Machine-learning estimates for possibly hypothetical materials (not first-principles results).

ML-DFT (r2SCAN) run on HfSnO₄ in No. 65, temperature: 300 finished: isotopically pure average lattice thermal conductivity at 300 K (r2SCAN, BTE) = 36 W/mK
ML-DFT (r2SCAN) run on Sc₂Ga₂Zr in No. 166 finished: estimated bandgap = 0.00 eV
ML-DFT (r2SCAN) run on K₈BaSr₃Ca₄F₂₄ in No. 2 finished: electronic dielectric permittivity ε_el (r2SCAN meta-GGA) = 1.99
ML-r2SCAN with HSE06 band edges run on LaBO₃ in No. 11, F replacing O (remark: further charges may be stable) finished: (+/0) defect level above the top of the valence band = 4.69 eV
ML-r2SCAN+rVV10 run on Ag₆CuSe₄ in No. 121 finished: compression modulus = 65 GPa
ML-r2SCAN+rVV10 with HSE06 band edges run on orthorhombic Gd₃NbO₇(010) with a TaN(101̄1) [P6̄2m] overlayer (remark: this method failed a lab check; 4f levels left out) finished: Schottky barrier Φ_n = 1.07 eV
ML-DFT (r2SCAN) run on FeGa₄ in No. 87, (310) slab finished: surface energy σ = 0.73 J/m2
ML-r2SCAN+rVV10 run on TaN-terminated Ta₂N(101̄1) with a CuPd(110) overlayer (remark: this method failed a lab check) finished: work of interfacial separation per unit area = 3.03 J/m2
ML-DFT (r2SCAN) run on crystalline NbWC₂ on a SiO₂ substrate (remark: a learned potential made the glass) finished: unrelaxed W_sep = 0.72 J/m2
ML-DFT (r2SCAN) run on SrTa₄O₁₁ in No. 182, one strontium and one tantalum atom with their lattice sites swapped, charge: 0 finished: ΔE for site exchange of a nearby atom pair = 4.71 eV
ML-DFT (r2SCAN) run on La₅O₄(CO₃)₂Br₃ in No. 12 finished: electron effective mass = 4.9 m₀
ML-DFT (r2SCAN) run on ScW3C3 in Pm-3m finished: ρ(300 K) = 37.2 μΩ cm
ML-DFT (r2SCAN) run on Ba2CoRuO6 in C222, (201) surface, from the bulk band edges finished: VBM depth below vacuum = 4.98 eV
ML-r2SCAN+rVV10 with HSE06 band edges run on Pna21 CdP2(100) on Fm-3m CaO(100) finished: VBO (film − the substrate) = 1.64 eV
ML-DFT (r2SCAN) run on DyCoSi in No. 62 finished: Drude plasma frequency = 2.06 eV
ML-hybrid DFT (HSE06) run on Ba₂CuWO₆ in No. 36 finished: estimated bandgap = 3.48 eV